Compound & Space group & Functional & Result \\
\hline
Ba$_2$Ni$_3$F$_{10}$ & #12 & ML-r2SCAN+U & magnetisation 0.01 T \\
NiZnGa6 & Cmmm & ML-r²SCAN & reflectance (dip in reflectance) 71 % \\
S$_{16}$H$_{30}$N$_2$CuO$_{10}$ & #2 & ML-r2SCAN+rVV10 & magnetisation 0.02 T \\
Al$_8$As$_3$PTe$_4$ & #166 & ML-r²SCAN & absorption of a small sphere in water (400 to 700 nm) 6.3 μm²/μm³ \\
ScAg$_4$Ni$_3$ & #123 & ML-r²SCAN & lowest plasma frequency 3.6 eV \\
KCu$_3$F$_7$ & #15 & ML-r2SCAN and HSE06 & birefringence 0.04 \\
K6Li3In6Te6I11 & Cc & ML-r2SCAN+rVV10 & distance to the next valence band 0.02 eV \\
WNiPdZn & #99 & ML-r²SCAN & magnon bandwidth 262 meV \\
Y$_2$O$_2$(O$_2$) & #12 & ML-HSE06 & reflectance below the gap 0.10 \\
Sr$_2$GaSbSe$_5$ & #36 & ML-r2SCAN+rVV10 & electron density of states mass 0.4 m_e \\
LaAlIn$_2$ & #78 & ML-r²SCAN & interband ε2 (1 eV) 48 \\
CaLa$_3$Ru & #1 & ML-r²SCAN & longitudinal sound speed 2.9 km/s \\
CaSb$_2$O$_6$ (calcium metaantimonate) & #193 & ML-r²SCAN & hydrostatic bulk modulus 95 GPa \\
BaCa$_3$Cu & #221 & ML-r²SCAN & interband ε2 (5 eV) 2.2 \\
Cu$_2$GaAlS$_4$ & #121 & ML-r²SCAN & electron Frohlich coupling 0.32 \\
KCaF$_3$ (potassium calcium fluoride) & #194 & ML-r2SCAN shifted to the HSE06 gap & efficiency of an ideal solar cell 0.5 μm thick by direct absorption 0 % \\